Estimates for ideal, clean interfaces

[estimated r²SCAN+rVV10] P63/mmc PdTe(10-10) on top of Cmcm LaRh(010): work of separation per unit area = 2.1 J/m^2
[estimated r²SCAN+rVV10] P63/mmc MnBi(10-10) on top of P42/mnm TiO2(110) (remark: this method failed a lab check: work of separation): work of separation per unit area = 0.6 J/m^2
[estimated r²SCAN+rVV10] Pnma PtGe(001) on Pnma Co2Si(001): work of separation per unit area = 2.9 J/m^2
[estimated r²SCAN+rVV10] Pnnm PtGe2(110) on top of I-42d ZnSnAs2(110) (remark: this method failed a lab check: work of separation): work of separation per unit area = 0.9 J/m^2
[estimated r²SCAN+rVV10] P4/nmm BaHBr(001) on top of Pnma SrCO3(101): work of separation per unit area = 0.3 J/m^2
[estimated r²SCAN+rVV10] Fm-3m Rh(100) on top of Fm-3m LaS(100): work of separation per unit area = 2.9 J/m^2
[estimated r²SCAN+rVV10] I4/mmm Y2BiO2(001) on top of Pnnm CaCl2(110) (remark: this method failed a lab check: work of separation): work of separation per unit area = 0.7 J/m^2
[estimated r²SCAN+rVV10] Pbca PdSe2(001) on top of I41/amd Mg2NF(001): work of separation per unit area = 0.7 J/m^2